Throughout this document, values are a machine-learned model's estimates of what the named functional would produce, not calculations or measurements. Some random noise has been added.

What does estimated HSE06 give for the association energy (energy released on pairing, with all species neutral) of a vacancy left by a missing Ga atom directly beside Br substituting for Sb in GaSb? 2.0 eV.
Estimated HSE06 puts the binding energy (neutral pair relative to its separate neutral parts, positive if bound) for an extra Ru atom between lattice sites adjacent to a single Mn interstitial in SiGe (F-43m) at 1.4 eV.
With estimated HSE06, the total vacancy-dopant binding energy for the CGa3V complex in germanium (remark: all defects neutral) is about 1.6 eV.
The estimated HSE06 pair binding strength (energy by which the neutral pair lies below its separate neutral constituents) for the Cd_Al substitutional defect as a nearest neighbour of one vanadium atom in place of a host Al atom in wurtzite AlN is about 4.66 eV.
The short answer is that the estimated r2SCAN relaxed separation work (lower of the values for leaving the impurity on the film or on the substrate) for an overlayer of Cd(0001) on B-ended CuAl2-type Mo2B(001) with 4.1 atoms of S per square nanometre at the buried interface (remark: not checked against measurements) is 0.5 J/m².
According to estimated HSE06, the defect-pair binding energy (all species neutral, positive for attraction) for the B interstitial and As substituting for N in adjacent positions in the GaN lattice equals about 0.48 eV.
For reference, the estimated r2SCAN segregation energy (final minus initial energy as the dopant leaves the semiconductor interior for the best interface site) for substitutional P on the Si site at the interface of Si(110) with an overlayer of Mo3Si (remark: an idealized interface) is about -0.7 eV.
The estimated r2SCAN segregation energy (energy change on moving the dopant from inside the semiconductor to its most stable interface site) for the C_i defect located at the Ge(001)/VSi2 boundary (remark: an idealized interface) is -3.3 eV.
Estimated dopant segregation energy (best interface site relative to the semiconductor interior, negative if the interface is preferred) for one B atom in place of a host Ge atom at the interface of BaSi (relaxed from COD 2311051) on Ge(111) (remark: an idealized interface) (estimated r2SCAN): -0.35 eV.
System: a film of Pt(001) on BiOCl(001) (matlockite structure) with 5.3 atoms of H per square nanometre at the interface (remark: not checked against measurements); functional: estimated r2SCAN; work of separation (relaxed separated slabs minus the joined interface, per unit area, with the impurity on its preferred side): 0.0 J/m2.
With estimated r2SCAN, the relaxed separation work for Pt(001) in contact with zircon-type ZrSiO4(100) across an interface containing O at 3.2 atoms per nm² (remark: not checked against measurements) is 0.8 J/m2.
For the neutral-pair binding energy for the Sn_Si substitutional defect and one Fe atom in place of a host Si atom on neighbouring sites in 3C-SiC, the estimated HSE06 value is 0.5 eV.
Checked the estimated HSE06 cumulative binding energy for a vacant site bordered by one As and three Se in substitutional positions in Si (Fd-3m) (remark: all defects neutral) and got 9.89 eV.
Note that the estimated HSE06 binding energy (neutral pair relative to its separate neutral parts, positive if bound) for Mo at an interstitial site and an extra Zn atom between lattice sites on neighbouring sites in SiC (P63mc) is about 1.69 eV.
Going by estimated r2SCAN, the dopant segregation energy for an extra Pt atom between lattice sites at an interface site in the Ti5Si3/Ge(001) stack (remark: an idealized interface) should be about -2.98 eV.
This section concerns a defect pair in Al2O3 (C2/m) with Te substituting for O next to an interstitial Cu atom (remark: all defects neutral), whose binding energy in estimated HSE06 is -0.7 eV.
Our estimated HSE06 estimate of the binding energy (cost of moving the two defects far apart, all species neutral) for the nearest-neighbour configuration of one Co atom in place of a host Y atom and a single O vacancy in Y2O3 (Ia-3) is 1.7 eV.
The entry for GaAs (F-43m) containing F substituting for As and the S_As substitutional defect as nearest neighbours records the estimated HSE06 pair stabilization energy (energy saved by combining two neutral defects into a neutral complex) as 0.75 eV.
